Machine-learning estimates, not calculations

MgO [Fm-3m], fluorine substituting for oxygen next to a Zn_Mg substitution; ML-HSE06 (remark: shallow levels aren't counted); thermodynamic +2/+1 level above the valence band: 0.4 eV
β-Ga2O3, nearest-neighbor pair of interstitial O and Se substituting for O; surrogate HSE06 (remark: shallow levels aren't counted); (+2/0) level measured from the valence band maximum: 1.95 eV
alpha-Al2O3 [R-3c], substitutional yttrium on the aluminum site paired with an interstitial vanadium atom; ML-HSE06 (remark: shallow levels aren't counted); transition level above valence band (+3/+2): 2.27 eV
diamond, interstitial Na next to a single Se atom replacing C; ML-estimated HSE06; neutral binding energy: 1.22 eV
cubic Sc2O3, interstitial vanadium atom next to Mg at the Sc position; estimated HSE06 (remark: shallow levels aren't counted); transition level above valence band (-1/-2): 5.57 eV
monoclinic ZrO2 [P21/c], Mo-on-Zr substitution adjacent to a single W atom replacing Zr; ML-predicted HSE06; reaction energy gain for Mo_Zr(+2) + W_Zr(+2) → Mo_Zr–W_Zr(+4): -0.44 eV
wurtzite GaN [P63mc], interstitial Ga next to interstitial N; estimated HSE06; energy released by the reaction Ga_i(+2) + N_i(0) → Ga_i–N_i(+2): 2.69 eV
zinc-blende SiGe [F-43m], N on Ge's site next to a vacancy of Ge, an ordered alloy; estimated HSE06; binding energy when E_F lies at the conduction band's bottom: 0.69 eV
GaP, Sn interstitial in charge state 0, zinc-blende; ML-r2SCAN; diffusion barrier: 0.89 eV
diamond-cubic Ge, vacancy on the Ge sublattice directly beside Te occupying one Ge site; estimated HSE06 (remark: shallow levels aren't counted); transition level above valence band (+1/0): 0.02 eV
rhombohedral LaAlO3, complex of Ca in place of one Al atom and Si on the Al site; surrogate HSE06 (remark: shallow levels aren't counted); location of ε(+2/+1) above the valence band edge: 0.37 eV
ZnSe [F-43m], S migration by the vacancy mechanism, zinc-blende, on Se's site, paired with a vacancy of Se, charge -2; surrogate r2SCAN; long-range migration barrier: 2.46 eV
InGaZnO4 [P2/m], Ca replacing a Ga atom paired with a Zn atom occupying a Ga site, an ordered alloy; estimated HSE06 (remark: shallow levels aren't counted); -1/-2 ionization level above the VBM: 1.22 eV
Si2N2O [Cmc21], Y at a site normally held by Si paired with a single Te atom replacing N at nearest-neighbour distance; estimated HSE06 (remark: shallow levels aren't counted); energy of the 0/-2 transition above the valence band top: 5.63 eV
BN [F-43m], nearest-neighbour configuration of a single F interstitial and a vacancy on the N sublattice; ML-HSE06; binding energy (positive if they attract) (Fermi level at the conduction band's bottom): 1.76 eV
c-In2O3, Li_In-F_i pair; ML-predicted HSE06 (remark: shallow levels aren't counted); +1/0 ionization level above the VBM: 0.61 eV
c-BAs, single Sb atom replacing B paired with the Na interstitial at nearest-neighbour distance; estimated HSE06; binding energy (positive if they attract) (between neutral defects): 0.44 eV
3C-SiC [F-43m], substitutional oxygen on the carbon sublattice next to antimony in place of one silicon atom; ML-predicted HSE06; complex binding energy with E_F at mid-gap: -0.27 eV
monoclinic HfO2 [P21/c], nearest-neighbour pair of the O interstitial and the Na_i defect; ML-HSE06 (remark: shallow levels aren't counted); location of ε(+2/+1) above the valence band edge: 0.6 eV
Co [P63/mmc], vacancy-mediated B diffusion, hcp, on Co's site, paired with a vacancy of Co; surrogate r2SCAN; diffusion barrier: 0.77 eV
zinc-blende GaAs, substitutional B on the Ga site paired with substitutional P on the Ga site at nearest-neighbour distance; ML-estimated HSE06; binding energy (positive if they attract) (B_Ga(0) + P_Ga(+2) → B_Ga–P_Ga(+2)): -0.04 eV
hafnon, HfSiO4, S on O's site next to W on Si's site; ML-HSE06 (remark: shallow levels aren't counted); ε(-1/-2) above the valence band maximum: 6.23 eV
tetragonal GeO2, P_O-Ti_Ge pair; ML-estimated HSE06; binding energy (positive if they attract) (between neutral defects): -0.19 eV
InP [F-43m], Al in interstitial configuration, q = +1, zinc-blende; ML-HSE06; hopping barrier for long-range diffusion: 1.13 eV